Surrogate-model predictions

Fm-3m HfO2(111) on P42/ncm AuI(001) by ML-estimated r2SCAN+rVV10 -> work of separation W_sep 0.26 J/m^2
Ir3Si(110) (I4/mcm)/As2Te3(100) (C2/m) interface by ML-estimated r2SCAN+rVV10 (remark: this method failed a lab check: work of separation) -> work of separation W_sep 2.86 J/m^2
AuZn(111) (Pm-3m)/Nb5B6(010) (Cmmm) interface by ML-estimated r2SCAN+rVV10 -> work of separation W_sep 3.58 J/m^2
Li(110)–corundum-type Al2O3(11−20) interface by ML-estimated r2SCAN+rVV10 (remark: this method failed a lab check: a work of adhesion's change between two substrates) -> work of separation W_sep 1.5 J/m^2
YNiSb(110) (F-43m)/La3TaO7(001) (Cmcm) interface by ML-estimated r2SCAN+rVV10 -> work of separation W_sep 1.49 J/m^2
TiSi(110) (Pnma)/Tm2O2S(0001) (P-3m1) interface by ML-estimated r2SCAN+rVV10 (remark: this method failed a lab check: work of separation) -> work of separation W_sep 1.47 J/m^2
NbFeSb(110) (F-43m)/AgInS2(101) (I-42d) interface by ML-estimated r2SCAN+rVV10 -> work of separation W_sep 1.75 J/m^2
Ge(100) (Fd-3m)/Cu3TaSe4(100) (P-43m) interface by ML-estimated r2SCAN+rVV10 -> work of separation W_sep 0.7 J/m^2
Mg(10-10) (P6_3/mmc)/Ta(100) (Im-3m) interface by ML-estimated r2SCAN+rVV10 -> work of separation W_sep 2.48 J/m^2
Pd2Si(10-10) (P-62m)/Ni(100) (Fm-3m) interface by ML-estimated r2SCAN+rVV10 -> work of separation W_sep 4 J/m^2
I4/mcm TiSb2(110) on C2/m NbTe2(20-1) by ML-estimated r2SCAN+rVV10 -> work of separation W_sep 0.76 J/m^2
Pbca HfO2(010) on Fm-3m ScN(100) by ML-estimated r2SCAN+rVV10 -> work of separation W_sep 1.08 J/m^2
FeAl3Si2(001) (Pbcn)/Sr2ZnN2(001) (I4/mmm) interface by ML-estimated r2SCAN+rVV10 (remark: this method failed a lab check: work of separation) -> work of separation W_sep 1.69 J/m^2
HgCdTe2(001) (P-4m2) [zincblende (100)]/MgTa2O6(100) (P4_2/mnm) interface by ML-estimated r2SCAN+rVV10 -> work of separation W_sep 0.37 J/m^2
BaO(100) (Fm-3m)/AgLaOS(102) (P4/nmm) interface by ML-estimated r2SCAN+rVV10 -> work of separation W_sep 1.15 J/m^2
W(110) (Im-3m)/SrPd5(10-10) (P6/mmm) interface by ML-estimated r2SCAN+rVV10 -> work of separation W_sep 4.55 J/m^2
Sr3SnO(100) (Pm-3m)/TaSb2(20-1) (C2/m) interface by ML-estimated r2SCAN+rVV10 -> work of separation W_sep 1.62 J/m^2
Fd-3m LiZn(100) on Pnnm RuP2(101) by ML-estimated r2SCAN+rVV10 (remark: this method failed a lab check: work of separation) -> work of separation W_sep 2.49 J/m^2
Cu3Au(111) on WSi-ended W5Si3(110) (W5Si3 structure) by ML-estimated r2SCAN+rVV10 (remark: this method has passed no lab check, and failed one on pairs that react) -> work of separation W_sep 3.69 J/m^2
Ni(100) (Fm-3m)/Pd7Se4(010) (P2_12_12) interface by ML-estimated r2SCAN+rVV10 -> work of separation W_sep 2.9 J/m^2
Ti2AlN(0001) (P6_3/mmc)/AlAs(111)A (F-43m) interface by ML-estimated r2SCAN+rVV10 (remark: this method failed a lab check: work of separation) -> work of separation W_sep 2.95 J/m^2
P4/mmm CoPt(001) on P4/mmm TiAl(101) by ML-estimated r2SCAN+rVV10 -> work of separation W_sep 4.88 J/m^2
FeCo(110) (Pm-3m)/HfO2(100) (Pca2_1) interface by ML-estimated r2SCAN+rVV10 (remark: this method failed a lab check: work of separation) -> work of separation W_sep 1.65 J/m^2
Mo3B2(110) (P4/mbm)/CaAg(111) (Cmcm) interface by ML-estimated r2SCAN+rVV10 -> work of separation W_sep 2.74 J/m^2
MgTa2O6(100) (P4_2/mnm)/SrTe(100) (Fm-3m) interface by ML-estimated r2SCAN+rVV10 -> work of separation W_sep 0.83 J/m^2
NbP(001) (I4_1md)/Si(100) (Fd-3m) interface by ML-estimated r2SCAN+rVV10 (remark: this method failed a lab check: work of separation) -> work of separation W_sep 3.01 J/m^2
Os(0001)–SnO2(100) interface by ML-estimated r2SCAN+rVV10 (remark: this method failed a lab check: a work of adhesion's change between two substrates) -> work of separation W_sep 1.87 J/m^2
Ir(111) on LiYF4(112) (scheelite structure) by ML-estimated r2SCAN+rVV10 (remark: this method failed a lab check: a work of adhesion's change between two substrates) -> work of separation W_sep 0.54 J/m^2
Fd-3m LuRh2(110) on Pnma Ru2Si(010) by ML-estimated r2SCAN+rVV10 -> work of separation W_sep 4.28 J/m^2
Fm-3m CaF2(111) on P-6m2 InSe(0001) by ML-estimated r2SCAN+rVV10 -> work of separation W_sep 0.31 J/m^2
P63/mmc Ta3AlC2(0001) on P-31c Ti3O(0001) by ML-estimated r2SCAN+rVV10 -> work of separation W_sep 5.64 J/m^2
P6/mmm VB2(10-11) on Fm-3m ZrN(100) by ML-estimated r2SCAN+rVV10 -> work of separation W_sep 2.12 J/m^2